Cd₃Sn₂O₇ (space group Cmc2₁, #36) was studied in ML-r²SCAN, where its hole effective mass equals 5.2 mₑ.
Within ML-r²SCAN, TbB₃O₆ (space group Pca2₁, #29) is found to have a hole effective mass of 4.6 mₑ.
SnCl₄·8H₂O (space group C2/c, #15) was studied in ML-r²SCAN+rVV10, where its hole effective mass equals 14.1 mₑ.
Within ML-r²SCAN+rVV10, Rb2VInTeO3 (space group P1) is found to have a hole effective mass of 4.0 mₑ.
KRbFe₂PdS₄ (space group Fmmm, #69) was studied in ML-r²SCAN+rVV10, where its hole effective mass equals 2.70 mₑ.
Within ML-r²SCAN, NaSiAg3S11 (space group P-1) is found to have a hole effective mass of 1.88 mₑ.
Ba₃Zn₂O₅ (space group Cmcm, #63) was studied in ML-r²SCAN+U, where its hole effective mass equals 2.82 mₑ.
La2CuTiO6 (space group P21/c) was studied in ML-r²SCAN, where its hole effective mass equals 1.70 mₑ.
Cs2SnZrSe4 (space group C2/c) was studied in ML-r²SCAN+rVV10, where its hole effective mass equals 1.00 mₑ.
Within ML-r²SCAN+rVV10, N₁₀H₁₈OS₄ (space group P2₁, #4) is found to have a hole effective mass of 11.6 mₑ.
Within ML-r²SCAN, NaAuHfO₃ (space group Cm, #8) is found to have a hole effective mass of 1.26 mₑ.
Within ML-r²SCAN, Al₂InGaN₄ (space group P1, #1) is found to have a hole effective mass of 1.44 mₑ.
Within ML-r²SCAN, CaAl2S3 (space group C2/m) is found to have a hole effective mass of 1.10 mₑ.
InBCl₃ (space group P2₁/c, #14) was studied in ML-HSE06 with spin-orbit coupling where it matters, averaged at 300 K, over all directions, where its HSE06 mean hole effective mass mh* equals 2.07 mₑ.
Within ML-r²SCAN, without spin-orbit coupling, averaged at 300 K, over all directions, Sr3In2P4 (space group P3) is found to have an average effective mass of holes of 0.50 mₑ.
Within ML-HSE06 with spin-orbit coupling where it matters, averaged at 300 K, over all directions, BaIn₂O₄ (space group Pnma, #62) is found to have a HSE06 mean hole effective mass mh* of 3.8 mₑ.
Cs₃RbCd₂H₈ (space group P-3m1, #164) was studied in ML-r²SCAN, where its hole effective mass equals 1.51 mₑ.
Mn₄In₄Co₃AgO₁₆ (space group P-1, #2) was studied in ML-r²SCAN+U, where its hole effective mass equals 3.8 mₑ.
ZnCdGe2P4 (space group I-4) was studied in ML-r²SCAN, where its hole effective mass equals 0.40 mₑ.
Ca3Se2S (space group Immm) was studied in ML-r²SCAN+rVV10, where its hole effective mass equals 0.72 mₑ.
Within ML-r²SCAN, Ca₉As₂Se₆ (space group Cmcm, #63) is found to have a hole effective mass of 0.79 mₑ.
Within ML-r²SCAN+rVV10, CuIBr (space group P-1, #2) is found to have a hole effective mass of 1.47 mₑ.
Sr2MgH6 (space group P-3m1) was studied in ML-r²SCAN, where its hole effective mass equals 0.68 mₑ.
Within ML-r²SCAN+U, CsCo₂F₆ (space group Imma, #74) is found to have a hole effective mass of 7.9 mₑ.
Within ML-r²SCAN+U, CrPaZrO6 (space group P-31c) is found to have a hole effective mass of 5.0 mₑ.
Mg3N2 (space group P63/mmc) was studied in ML-r²SCAN, where its hole effective mass equals 2.21 mₑ.
FeAgS₂O₃·H₂O (space group Pc, #7) was studied in ML-r²SCAN, where its hole effective mass equals 2.21 mₑ.
Within ML-r²SCAN+rVV10, Cs2UO2Se2 (space group P-3) is found to have a hole effective mass of 3.3 mₑ.
Within ML-r²SCAN, Mg₂VN₃ (space group C2/c, #15) is found to have a hole effective mass of 0.67 mₑ.
Cs₃BiO₃ (space group P2₁3, #198) was studied in ML-r²SCAN, where its hole effective mass equals 12.9 mₑ.
PbCeTi₂O₈ (space group I-4m2, #119) was studied in ML-r²SCAN, where its hole effective mass equals 2.04 mₑ.
Rb₂Mg₂O₃ (space group C2/m, #12) was studied in ML-r²SCAN, where its hole effective mass equals 3.9 mₑ.